Neural-network predictions for materials that may not exist (not simulated directly).

| Crystal | Functional | Remark | DC dielectric constant |
|---|---|---|---|
| amorphous Si65N30B5 at 2.474 g/cm³ | ML-r2SCAN meta-GGA | a learned potential made the glass | 14 |
| amorphous Hf46Al37Ge17 oxynitride with 50% N | ML-r2SCAN meta-GGA | a learned potential made the glass | 17 |